| Compound | Space group | System | Theory | Result |
|---|---|---|---|---|
| Sr2F3I | P1 | at 300 K | ML-r²SCAN | lattice thermal conductivity κ_l in the absence of isotopic disorder 1.4 W/m·K |
| K2LiCoH6 | R-3m | at 300 K | ML-r²SCAN | lattice thermal conductivity κ_l in the absence of isotopic disorder 5 W/m·K |
| InBiS | C2/m | - | ML-r2SCAN+rVV10 | isotope-pure κ_ph at T = 300 K, averaged over directions (BTE, r2SCAN) 3.2 W/m·K |
| P2H14C7NO2 | P-43m | at 300 K | ML-r²SCAN | lattice thermal conductivity κ_l in the absence of isotopic disorder 1.8 W/m·K |
| MgNbSbO6 | R3 | at 300 K | ML-r²SCAN | lattice thermal conductivity κ_l in the absence of isotopic disorder 11 W/m·K |
| lithium titanium silicate (Li2TiSiO5) | P2/c | at 300 K | ML-r2SCAN+U | lattice thermal conductivity κ_l in the absence of isotopic disorder 5 W/m·K |
| NaCa3TaO6 | R-3c | at 300 K | ML-r²SCAN | lattice thermal conductivity κ_l in the absence of isotopic disorder 3 W/m·K |
| Pb2CoTeO6 | R-3 | at 300 K | ML-r2SCAN+U | lattice thermal conductivity κ_l in the absence of isotopic disorder 1.3 W/m·K |
| ScSr2H7 | P41212 | at 300 K | ML-r²SCAN | lattice thermal conductivity κ_l in the absence of isotopic disorder 5 W/m·K |
| TlPaO4 | I41/a | at 300 K | ML-r²SCAN | lattice thermal conductivity κ_l in the absence of isotopic disorder 2.7 W/m·K |
| CaAsP | C2 | at 300 K | ML-r²SCAN | lattice thermal conductivity κ_l in the absence of isotopic disorder 4 W/m·K |
| BaVP2O8 | P21/c | at 300 K | ML-r2SCAN+U | lattice thermal conductivity κ_l in the absence of isotopic disorder 1.5 W/m·K |
| BaMoO2C | P4mm | at 300 K | ML-r²SCAN | lattice thermal conductivity κ_l in the absence of isotopic disorder 11 W/m·K |
| CrSbS4 | P2/m | at 300 K | ML-r2SCAN+rVV10 | lattice thermal conductivity κ_l in the absence of isotopic disorder 19 W/m·K |
| Mg8Hg3GeS12 | P1 | - | ML-r2SCAN+rVV10 | isotope-pure κ_ph at T = 300 K, averaged over directions (BTE, r2SCAN) 1.3 W/m·K |
| BaIn2GaSbTe3 | R-3m | - | ML-r²SCAN | isotope-pure κ_ph at T = 300 K, averaged over directions (BTE, r2SCAN) 2.1 W/m·K |
| NaYCd2O4 | P-3m1 | temperature: 300 | ML-r²SCAN | isotope-pure κ_ph at T = 300 K, averaged over directions (BTE, r2SCAN) 8 W/m·K |
| KBC2O6 | C2 | - | ML-r²SCAN | isotope-pure κ_ph at T = 300 K, averaged over directions (BTE, r2SCAN) 1.6 W/m·K |
| LiMg8P15 | P1 | at 300 K | ML-r2SCAN+rVV10 | lattice thermal conductivity κ_l in the absence of isotopic disorder 4 W/m·K |
| CaDy2Ta2WN6 | C2221 | - | ML-r²SCAN | isotope-pure κ_ph at T = 300 K, averaged over directions (BTE, r2SCAN) 28 W/m·K |
| K4MgBi2 | R-3m | at 300 K | ML-r2SCAN+rVV10 | lattice thermal conductivity κ_l in the absence of isotopic disorder 0.8 W/m·K |
| copper tungstate (CuWO4) | P21/c | at 300 K | ML-r²SCAN | lattice thermal conductivity κ_l in the absence of isotopic disorder 7 W/m·K |
| RaLaInS4 | Pnma | at 300 K | ML-r2SCAN+rVV10 | lattice thermal conductivity κ_l in the absence of isotopic disorder 1.3 W/m·K |
| Ba2SrCaSe4 | P2/m | at 300 K | ML-r2SCAN+rVV10 | lattice thermal conductivity κ_l in the absence of isotopic disorder 5 W/m·K |